Machine-learning estimates

ML-rev-vdW-DF2 run on CaNiAgGe [P4/nmm] finished: enthalpy of formation = -0.38 eV/atom